At the ML-PBE0 level, ScHf2NbO8 [Immm] shows a static dielectric constant ε$_{0}$ of 44.
At the ML-r²SCAN and r²SCAN+rVV10 level, Be3Se2S [Immm] shows a static dielectric constant ε$_{0}$ of 10.
According to ML-r²SCAN0, Zn$_{3}$Mg$_{4}$O$_{7}$ [C2/m] has a static dielectric constant ε$_{0}$ of 13.
According to ML-r²SCAN and r²SCAN+rVV10, ordered Mg$_{0.5}$Hg$_{0.5}$Te [R3m] has a static dielectric constant ε$_{0}$ of 13.
According to ML-r²SCAN, PtNiK$_{4}$C$_{4}$ [P$\bar{3}$m1] has a static dielectric constant ε$_{0}$ of 10.
At the ML-r²SCAN level, TaAgSb2S2O6 [C2/m] shows a static dielectric constant ε$_{0}$ of 32.
At the ML-r²SCAN+U and HSE06 level, PbTl$_{3}$F$_{6}$ [R$\bar{3}$m] shows a static dielectric constant ε$_{0}$ of 22.
According to ML-r²SCAN, Li4SiSnS6 [Cc] has a static dielectric constant ε$_{0}$ of 8.
At the ML-r²SCAN and r²SCAN+rVV10 level, Ac$_{2}$Se$_{3}$ [P2$_{1}$/c] shows a static dielectric constant ε$_{0}$ of 18.
At the ML-HSE level, V$_{3}$Sb$_{4}$MoO$_{16}$ [C2/m] shows a static dielectric constant ε$_{0}$ of 23.
According to ML-r²SCAN, ZrGe$_{2}$O$_{6}$ [Cm] has a static dielectric constant ε$_{0}$ of 9.
According to ML-r²SCAN and r²SCAN+rVV10, LiLaBaSe$_{3}$ [Pnma] has a static dielectric constant ε$_{0}$ of 14.
According to ML-PBEsol+U, SiGe$_{3}$B$_{6}$N$_{2}$O$_{12}$ [R32] has a static dielectric constant ε$_{0}$ of 5.4.
At the ML-r²SCAN+rVV10 and HSE06 level, C$_{13}$H$_{21}$ClO$_{4}$ [P$\bar{1}$] shows a static dielectric constant ε$_{0}$ of 3.6.
At the ML-r²SCAN level, ScYO2(O2) [Cm] shows a static dielectric constant ε$_{0}$ of 13.
According to ML-r²SCAN+U, Fe$_{5}$K$_{17}$O$_{16}$ [Cm] has a static dielectric constant ε$_{0}$ of 9.
At the ML-r²SCAN and r²SCAN+rVV10 level, C$_{13}$H$_{4}$F$_{5}$N [P$\bar{1}$] shows a static dielectric constant ε$_{0}$ of 4.0.
At the ML-r²SCAN level, MoZr2Rh4Sb4 [I-42m] shows a static dielectric constant ε$_{0}$ of 24.
According to ML-HSE, Bi$_{3}$Ag$_{2}$LiS$_{6}$ [Cc] has a static dielectric constant ε$_{0}$ of 60.
According to ML-r²SCAN, Li$_{6}$B$_{4}$O$_{9}$ [P2$_{1}$/c] has a static dielectric constant ε$_{0}$ of 5.7.
At the ML-r²SCAN+U and HSE06 level, MoNO$_{4}$F [C2/m] shows a static dielectric constant ε$_{0}$ of 7.
At the ML-r²SCAN level, Sn$_{3}$V$_{2}$Ti$_{4}$Sr$_{9}$O$_{27}$ [P2$_{1}$/m] shows a static dielectric constant ε$_{0}$ of 55.
At the ML-r²SCANh level, SnMgAs$_{2}$ [Pna2$_{1}$] shows a static dielectric constant ε$_{0}$ of 11.
At the ML-r²SCAN level, Ho$_{2}$S$_{2}$SiN$_{2}$ [P$\bar{3}$m1] shows a static dielectric constant ε$_{0}$ of 12.
According to ML-r²SCAN, TiCu$_{4}$Se$_{4}$ [I$\bar{4}$2m] has a static dielectric constant ε$_{0}$ of 11.
According to ML-r²SCANh, Hf$_{2}$ZnCaO$_{6}$ [R$\bar{3}$] has a static dielectric constant ε$_{0}$ of 17.
According to ML-r²SCAN, Sn(BO3)F [R3] has a static dielectric constant ε$_{0}$ of 6.4.
According to ML-r²SCAN+rVV10 and PBEsol+U, C$_{11}$H$_{19}$N$_{3}$O$_{3}$ [P1] has a static dielectric constant ε$_{0}$ of 3.9.
At the ML-r²SCAN, with HSE06's ε∞ level, NaO$_{2}$ [Pnnm] shows a static dielectric constant ε$_{0}$ of 4.4.
According to ML-HSE, Lu$_{2}$Sr$_{2}$O$_{5}$ [Cmcm] has a static dielectric constant ε$_{0}$ of 15.
According to ML-r²SCAN, Rb$_{2}$GeF$_{6}$ [P6$_{3}$mc] has a static dielectric constant ε$_{0}$ of 5.4.
At the ML-r²SCAN level, CrAlLi$_{3}$O$_{5}$ [Pna2$_{1}$] shows a static dielectric constant ε$_{0}$ of 7.